Rough figures, taken from calculations and perturbed at random.

According to approximate HSE06 hybrid DFT, the solute energy difference (germanium interior minus silicon interior) for Pb in place of Ge or Si at the interface of Ge on Si(001) (1.69×10¹⁴ per cm²) equals -0.1 eV.
Using approximate r2SCAN meta-GGA, we find that the impurity transfer energy from bulk GaAs to bulk Al0.5Ga0.5As for Ge in place of Al or Ga at the interface of Al0.5Ga0.5As on GaAs(001) (1.56×10¹⁴ per cm²) is -0.09 eV.
The short answer is that the approximate r2SCAN meta-GGA impurity transfer energy from bulk GaAs to bulk Al0.5Ga0.5As for Te in place of As at the interface of Al0.5Ga0.5As on GaAs(001) (1.56×10¹⁴ per cm²) is about -0.18 eV.
Next is Ge on (001)-oriented Si0.25Ge0.75 with Al occupying Ge or Si lattice sites at the interface (1.59×10¹⁴ per cm²) (remark: the alloy is an ordered stand-in), where approximate r2SCAN meta-GGA puts the energy to move the impurity from the Si0.25Ge0.75 interior to the germanium interior at about -0.18 eV.
System: substitutional Sb on Ge or Si sites at the Si0.75Ge0.25/Si(110) interface (1.19×10¹⁴ per cm²) (remark: the alloy is an ordered stand-in); functional: approximate r2SCAN meta-GGA; partition energy in Si0.75Ge0.25 relative to Si: about -0.03 eV.
Property: solute energy difference (germanium interior minus silicon interior); system: the Ge/Si(001) heterojunction with Sn on an interfacial Ge or Si site (1.69×10¹⁴ per cm²); approximate HSE06 hybrid DFT value: about -0.04 eV.
For reference, the approximate HSE06 hybrid DFT partition energy in Si0.5Ge0.5 relative to Si for Na as an interstitial at the interface of Si0.5Ge0.5 on Si(001) (1.69×10¹⁴ per cm²) (remark: the alloy is an ordered stand-in) is about -0.18 eV.
The approximate HSE06 hybrid DFT data give the partition energy in Si0.5Ge0.5 relative to Si for Te in place of Ge or Si at the interface of Si0.5Ge0.5 on Si(001) (1.69×10¹⁴ per cm²) (remark: the alloy is an ordered stand-in) as about 0.04 eV.
Property: impurity transfer energy from bulk GaN to bulk Al0.25Ga0.75N; system: C in place of N at the interface of Al0.25Ga0.75N on GaN(0001) (2.85×10¹⁴ per cm²); approximate HSE06 hybrid DFT value: 0.25 eV.
Entry for interstitial Li at the Si/Si0.75Ge0.25(001) interface (1.66×10¹⁴ per cm²) (remark: the alloy is an ordered stand-in): approximate HSE06 hybrid DFT energy to move the impurity from the Si0.75Ge0.25 interior to the silicon interior = 0.2 eV.
We report the approximate HSE06 hybrid DFT impurity transfer energy from bulk GaAs to bulk In0.5Ga0.5P for Cd_Ga or Cd_In at the In0.5Ga0.5P/GaAs(001) interface (1.56×10¹⁴ per cm²) as 0.15 eV.
Approximate HSE06 hybrid DFT predicts the partition energy in Si0.75Ge0.25 relative to Si for substitutional N on Ge or Si sites at the Si0.75Ge0.25/Si(001) interface (1.69×10¹⁴ per cm²) (remark: another sort of site lies lower; the alloy is an ordered stand-in; a nearly equal site gives another shift) to be about -0.06 eV.
If you need the impurity transfer energy from bulk GaN to bulk In0.25Ga0.75N for the In0.25Ga0.75N/GaN(0001) heterostructure with an interfacial N atom replaced by Sb (2.85×10¹⁴ per cm²), approximate HSE06 hybrid DFT gives about -0.56 eV.
For Si0.5Ge0.5 on Ge(001) with a substitutional Bi impurity (Ge or Si site) at the interface (1.55×10¹⁴ per cm²) (remark: the alloy is an ordered stand-in), the partition energy in Si0.5Ge0.5 relative to Ge expected from approximate r2SCAN meta-GGA is -0.1 eV.
